Estimates, from a fitted model

Columns: ML-estimated melting point [K]; ML-estimated linear thermal expansion coefficient [10⁻⁶/K]
cubic K0.8Cs0.2Cl (Fm-3m, #225) = 984 38.7
Rb2I3Br = 581 45.5
HCaF3 = 787 20.1
orthorhombic TmBi2 (Imma, #74) = 1246 15.0
GaSnSe = 972 10.3
tetragonal Hf3As2 (P4/mbm, #127) = 2422 9.3
P2Nb = 1929 6.8
Ba2Si3WO11 = 1642 8.7